Values estimated by a neural network (not calculations):

| Crystal | Symmetry | Case | Theory | VBM depth below vacuum [eV] |
|---|---|---|---|---|
| Mg₃ZrO₅ (3 3 2) surface | Cmcm, orthorhombic | from the bulk band edges | ML-r2SCAN | 5.72 |
| B2 strontium oxide (1 1 0) surface | - | from the bulk band edges | ML-HSE06 | 3.99 |
| Ba₂PdH₆ (1 1 0) surface | Fm3̄m, cubic | from the bulk band edges | ML-r2SCAN | 4.64 |
| Y₆Hf₄O₁₇ (0 0 1) surface | P2/c, monoclinic | from the bulk band edges | ML-HSE06 | 6.95 |
| La2BeGeO6 | R-3 | (10-11) surface, from the bulk band edges | ML-HSE06 | 6.15 |
| Li₂AlH₅ (1 1 3) surface | Cmcm, orthorhombic | from the bulk band edges | ML-r2SCAN | 5.84 |
| GaCuSiO₄ (112̄0) surface | R3m, rhombohedral | from the bulk band edges | ML-HSE06 | 6.22 |
| Mg5Zn2O7 | C2/m | (110) surface, from the bulk band edges | ML-r2SCAN | 5.27 |
| Na6Mg2Sc3Fe3O16 | P21/c | (001) surface, from the bulk band edges | ML-r2SCAN+U | 3.80 |
| magnesium tetraphosphide (1 0 0) surface | P2₁/c, monoclinic | from the bulk band edges | ML-r2SCAN | 4.12 |
| Nb₂Fe₂GaBi (0 0 1) surface | I4̄2d, tetragonal | from the bulk band edges | ML-HSE06 | 4.30 |
| Ba₂NiTeO₆ (1 0 0) surface | Fm3̄m, cubic | from the bulk band edges | ML-r2SCAN+U | 4.29 |
| Li₂NiSiS₂Se₂ (0 0 1) surface | C2, monoclinic | from the bulk band edges | ML-HSE06 | 5.90 |
| Cs₂Li₂PaS₄ (1 0 1) surface | C2/m, monoclinic | from the bulk band edges | ML-HSE06 | 3.52 |
| SrZn₃Se₄ (1 1 0) surface | Pmn2₁, orthorhombic | from the bulk band edges | ML-HSE06 | 5.74 |
| In₂SnS (1 1 0) surface | I4̄2d, tetragonal | from the bulk band edges | ML-r2SCAN+rVV10 | 4.80 |
| radium chloride (0 1 1) surface | Pnma, orthorhombic | from the bulk band edges | ML-r2SCAN+rVV10 | 7.41 |
| Li₂YScC₂ (112̄0) surface | R3m, rhombohedral | from the bulk band edges | ML-HSE06 | 3.16 |
| RaGd₂O₄ (0 0 1) surface | Pnma, orthorhombic | from the bulk band edges | ML-r2SCAN | 4.74 |
| VTaF6 | Fm-3m | (100) surface, from the bulk band edges | ML-r2SCAN+U | 4.28 |
| MnFe₃In₄O₁₂ (1 0 0) surface | Pmma, orthorhombic | from the bulk band edges | ML-r2SCAN+U | 5.79 |
| BaBiO2Cl | Cmcm | (130) surface, from the bulk band edges | ML-HSE06 | 5.60 |
| AgHgAsS4 | Pc | (010) surface, from the bulk band edges | ML-r2SCAN | 6.19 |
| SiNF (0 1 0) surface | Pmn2₁, orthorhombic | from the bulk band edges | ML-HSE06 | 9.27 |
| Na3Bi2ScSe6 | C2/m | (20-1) surface, from the bulk band edges | ML-r2SCAN+rVV10 | 4.74 |
| Cs2KFeF6 | Fm-3m | (100) surface, from the bulk band edges | ML-HSE06 | 6.99 |
| chromium phosphate (1 3 0) surface | Cmcm, orthorhombic | from the bulk band edges | ML-HSE06 | 8.49 |
| Ca₅CuO₆ (1 0 1̄) surface | C2/m, monoclinic | from the bulk band edges | ML-r2SCAN+U | 4.03 |
| C₁₄H₂₀SbCuN₄O₁₂ (1̄ 1 1) surface | P1̄, triclinic | from the bulk band edges | ML-r2SCAN+rVV10 | 5.61 |
| ScCo(CO3)2 | P-1 | (10-1) surface, from the bulk band edges | ML-HSE06 | 7.36 |
| Li₅Zn₂N₃ (101̄4) surface | R3̄m, rhombohedral | from the bulk band edges | ML-HSE06 | 3.66 |
| Cs4NiPtAs4 | Pnnm | (010) surface, from the bulk band edges | ML-r2SCAN | 1.72 |